Ca3 Cu2 O6 Sr1 in Cm, #8; ML-r²SCAN; splitting between the top valence band and the next same-spin band: 0.050 eV
I8 Pb1 Pu1 Tl2 in P-1, #2; ML-r2SCAN+rVV10; splitting between the top valence band and the next same-spin band: 0.120 eV
C2 Cd1 Co1 O6 in R-3, #148; ML-r2SCAN+U; splitting between the top valence band and the next same-spin band: 0.052 eV
Al2 Ni1 O24 P6 V3 in R3, #146; ML-r2SCAN+U; splitting between the top valence band and the next same-spin band: 0.021 eV
Cu2 Ni1 O24 P6 Ti3 in R3, #146; ML-r2SCAN+U; splitting between the top valence band and the next same-spin band: 0.032 eV
F6 Ir1 Na1 Tl1 in P-31c, #163; ML-r²SCAN; splitting between the top valence band and the next same-spin band: 0.007 eV
GaIrV2O8 in C2/m; ML-r2SCAN+U; splitting between the top valence band and the next same-spin band: 0.236 eV
Ni5GeO4(YO3)2 in P1; ML-r2SCAN+U; splitting between the top valence band and the next same-spin band: 0.092 eV
Li4 O12 V7 in P2₁, #4; ML-r2SCAN+U; splitting between the top valence band and the next same-spin band: 0.009 eV
Ni30 O32 Sb1 Zn1 in P4/mmm, #123; ML-r2SCAN+U; splitting between the top valence band and the next same-spin band: 0.451 eV
Cu1 O24 Sb6 V3 in R3, #146; ML-r²SCAN; splitting between the top valence band and the next same-spin band: 0.001 eV
Br8 Hg1 Np1 Tl2 in P2/m, #10; ML-r2SCAN+rVV10; splitting between the top valence band and the next same-spin band: 0.118 eV